Neural-network predictions for possibly hypothetical materials (not calculations):

ML-r2SCAN run on GeSe [Ama2], (010) surface finished: IP = 4.8 eV
ML-r2SCAN+rVV10 run on Ga(010)/Mo-terminated tungsten carbide-type MoC(0001) interface (remark: this method failed a lab check) finished: work of separation = 3.3 J m-2
ML-r2SCAN run on α-Cr, dilute limit of Ga doping finished: solution energy relative to the elemental solute = -0.2 eV
an ML model of the study of adsorption in HSE06 (starting from r2SCAN's structures) run on HfAgGe(010) surface [#63] finished: Ead of S using HSE06 = -1.1 eV